Machine-learning estimates, not calculations

At the surrogate HSE06 level, a nearest-neighbor pair of Zr replacing a Ga atom and O on the As site in In0.5Ga0.5As, with In and Ga in alternate (001) planes (the real alloy is mostly random) (remark: shallow levels aren't counted) shows a +2/0 thermodynamic level below the CBM of 0.23 eV.
According to surrogate r2SCAN, Zn(i) in the +1 charge state in SiC (P63mc) (4H) has an activation energy for migration of 1.44 eV.
At the ML-HSE06 level, a nitrogen atom at an interstitial site beside yttrium at a tungsten site in bulk 2H-WS2 (remark: shallow levels aren't counted) shows a transition level below conduction band (0/-1) of 0.94 eV.
According to ML-HSE06, Ba on Hf's site next to Sr on Hf's site in monoclinic HfO2 has an energy released by the reaction Ba_Hf(0) + Sr_Hf(0) → Ba_Hf–Sr_Hf(0) of 1.71 eV.
At the estimated HSE06 level, Si on Zr's site next to Zn on Zr's site in monoclinic ZrO2 (P21/c) shows a charge-neutral pair binding energy of 1.01 eV.
At the surrogate HSE06 level, Ba on Ga's site next to O on N's site in wurtzite GaN (P63mc) shows a binding energy (Fermi level at the valence band's top) of 0.45 eV.
According to surrogate HSE06, Si on the Al sublattice as a nearest neighbour of a single Ta atom replacing Al in theta-Al2O3 (remark: shallow levels aren't counted) has a +1/0 charge-state transition energy above the VBM of 5.63 eV.
According to estimated HSE06, an extra, interstitial nitrogen atom beside molybdenum substituting for gallium in β-Ga2O3 has a binding energy of the pair in charge state -1 of 0.53 eV.